These calculated values have been blurred a little, so none is exact

MgO (Fm-3m), Al migration by the interstitial mechanism, rock-salt, charge +3 by approximate DFT-HSE06 → barrier to long-range migration in three dimensions 0.88 eV